Machine-learning estimates, not calculations

formula & space group & system & theory & remark & result \\
\hline
diamond (C) & - & nearest-neighbour configuration of the Sn-on-C substitution and Ni on the C sublattice & estimated HSE06 & shallow levels aren't counted & ε(+2/+1) above the valence band maximum 0.16 eV \\
wurtzite GaN & - & K-on-Ga substitution paired with a single Co interstitial at nearest-neighbour distance & ML-estimated HSE06 & shallow levels aren't counted & thermodynamic charge transition level (+1/0) from the valence band 1.19 eV \\
bixbyite In2O3 & - & Mg on In's site next to Y on In's site & ML-estimated HSE06 & shallow levels aren't counted & location of ε(+1/0) above the valence band edge 0.47 eV \\
m-HfO2 & - & one O atom in an interstitial position immediately neighbouring substitutional Mg on the Hf site & surrogate HSE06 & shallow levels aren't counted & position of the +1/0 level above the VBM 0.83 eV \\
In0.5Ga0.5As, with In and Ga in alternate (001) planes (the real alloy is mostly random) & - & Ta_Ga-O_i complex & ML-HSE06 & shallow levels aren't counted & (+2/+1) level measured from the valence band maximum 0.4 eV \\
diamond cubic Si & Fd-3m & Co atom at an interstitial site paired with a Mn interstitial & ML-HSE06 & shallow levels aren't counted & +2/+1 thermodynamic level (from VBM) 0.56 eV \\
HfSiO4 & I41/amd & Ga on Si's site next to La on Si's site & ML-HSE06 & shallow levels aren't counted & energy of the -1/-2 transition above the valence band top 1.95 eV \\
rutile GeO2 & - & arsenic atom occupying an oxygen site next to a C_i interstitial & estimated HSE06 & shallow levels aren't counted & ε(+5/+3) − E_V 0.38 eV \\
zinc-blende GaP & F-43m & Mg on Ga's site next to interstitial F & ML-predicted HSE06 & shallow levels aren't counted & 0/-2 thermodynamic level (from VBM) 0.86 eV \\
β-Ga2O3 & - & nearest-neighbor pair of yttrium substituting for gallium and molybdenum replacing a gallium atom & surrogate HSE06 & shallow levels aren't counted & location of ε(+1/0) above the valence band edge 3.14 eV \\
zinc-blende BAs & - & W substituting for B paired with a Fe_i interstitial & estimated HSE06 & shallow levels aren't counted & transition level above valence band (0/-1) 1.82 eV \\
zinc-blende GaAs & - & Te substituting for As paired with one F atom in place of a host As atom at nearest-neighbour distance & ML-estimated HSE06 & shallow levels aren't counted & ε(+3/+1) above the valence band maximum 0.29 eV \\
4H-SiC & P63mc & I on C's site next to K on Si's site & estimated HSE06 & shallow levels aren't counted & thermodynamic charge transition level (0/-1) from the valence band 2.24 eV \\
wurtzite ZnO & P63mc & O on Zn's site next to a vacancy of O & ML-estimated HSE06 & shallow levels aren't counted & 0/-1 thermodynamic level (from VBM) 2.37 eV \\
anatase TiO2 & - & C_O-Cl_i complex & surrogate HSE06 & shallow levels aren't counted & thermodynamic +7/+5 level above the valence band 2.11 eV \\
wurtzite AlN & - & 1NN complex of Sr occupying one Al site with an extra H atom between lattice sites & ML-predicted HSE06 & shallow levels aren't counted & position of the +2/+1 level above the VBM 0.23 eV \\
cubic Sc2O3 & - & first-neighbour pair formed by Hf substituting for Sc and the As-on-Sc substitution & ML-HSE06 & shallow levels aren't counted & +3/+1 ionization level above the VBM 2.66 eV \\
sinoite (Si2N2O) & - & first-neighbour pair formed by a single Be atom replacing Si and the C_i defect & ML-predicted HSE06 & shallow levels aren't counted & transition level above valence band (-1/-2) 4.57 eV \\
HfZrO4 & Pc & P on Zr's site next to interstitial H, an ordered alloy & ML-HSE06 & shallow levels aren't counted & 0/-1 charge-state transition energy above the VBM 5.06 eV \\
rhombohedral LaAlO3 & - & Be on the La sublattice as a nearest neighbour of the Be_i defect & surrogate HSE06 & shallow levels aren't counted & transition level above valence band (+1/-1) 4.51 eV \\
zinc-blende CdTe & F-43m & nearest-neighbour pair of the Cu_i defect and interstitial Na & ML-HSE06 & shallow levels aren't counted & thermodynamic +2/0 level above the valence band 1.45 eV \\
rock-salt MgO & - & interstitial H next to interstitial H & surrogate HSE06 & shallow levels aren't counted & ε(+2/0) above the valence band maximum 3.77 eV \\
α-quartz SiO2 & P3221 & Be_Si-S_O complex & surrogate HSE06 & shallow levels aren't counted & +2/+1 ionization level above the VBM 1.48 eV \\
β-Si3N4 & - & Mn_i interstitial beside gallium at a silicon site & surrogate HSE06 & shallow levels aren't counted & +1/0 charge-state transition energy above the VBM 2.43 eV \\
InGaZnO4 & P2/m & Ca_Ga-Ge_Ga complex, an ordered alloy & surrogate HSE06 & shallow levels aren't counted & energy of the +1/0 transition above the valence band top 0.24 eV \\
h-BN & P63/mmc & P occupying one N site paired with the C_B substitutional defect at nearest-neighbour distance & surrogate HSE06 & shallow levels aren't counted & ε(0/-1) − E_V 3.89 eV \\
zinc-blende ZnSe & - & H atom at an interstitial site beside a Fe atom at an interstitial site & ML-HSE06 & shallow levels aren't counted & position of the 0/-1 level above the VBM 2.26 eV \\
zinc-blende InP & F-43m & K on In's site next to P on In's site & ML-HSE06 & shallow levels aren't counted & location of ε(+2/+1) above the valence band edge 0.06 eV \\
theta-Al2O3 & C2/m & nearest-neighbor pair of an extra, interstitial Na atom and Cl in place of one O atom & surrogate HSE06 & shallow levels aren't counted & position of the +2/0 level above the VBM 5.48 eV \\
monoclinic ZrO2 & - & nearest-neighbour configuration of Sc substituting for Zr and the Cr_i defect & estimated HSE06 & shallow levels aren't counted & (+1/0) level measured from the valence band maximum 3 eV \\
hexagonal La2O3 & - & C_La-V_O pair & ML-estimated HSE06 & shallow levels aren't counted & transition level for -3/-4 relative to the VBM 4.57 eV \\
rutile SnO2 & P42/mnm & C on O's site next to Cu on Sn's site & estimated HSE06 & shallow levels aren't counted & E(+1/-1) − E_VBM 2.39 eV \\